formula  symmetry  system  functional  remark  result
Be<sub>6</sub>Al<sub>2</sub>ZnC<sub>2</sub>N<sub>4</sub>  P-42<sub>1</sub>m  -  ML-DFT-r2SCAN  -  shear modulus 165 GPa
PdNb2  Immm  -  ML-DFT-r2SCAN  -  shear modulus 62 GPa
Ti<sub>2</sub>RuPdSb<sub>2</sub>  I-42d  -  ML-DFT-r2SCAN  -  electronic permittivity by r2SCAN 19
CsRhS2  R-3m  -  ML-DFT-r2SCAN  -  electronic permittivity by r2SCAN 9
ScP  P6<sub>3</sub>/mmc  -  ML-DFT-r2SCAN  -  bulk modulus 101 GPa
Mg<sub>2</sub>VNiOsI<sub>12</sub>  C2/m  -  ML-r2SCAN+U+rVV10  -  energy of formation -0.6 eV/atom
Tl2Fe4O9  R-3c  -  ML-DFT-r2SCAN  -  mean linear thermal expansion at 300 K 8 ppm/K
Tl2AuNpF6  C2/m  -  ML-DFT-r2SCAN  -  mean electron mass 1.8 m_e
TaMg<sub>3</sub>(001) surface  P4/n  -  ML-DFT-r2SCAN  -  surface energy 0.9 J/m2
Cu2TiO3  C2/c  -  ML-r2SCAN+U  -  hole mass 4 m_e
AlTaO<sub>4</sub>  C2/m  W<sub>Ta</sub> center  ML-DD-RSH-CAM  further charges may be stable  transition level above valence band (0/-1) 6.4 eV
KTaO3/LaAl0.25In0.75O3 on KNbO3(001)  -  -  an ML model of a dielectric-dependent hybrid+SOC  this method failed a lab check  hole barrier from the first layer into the second -0.3 eV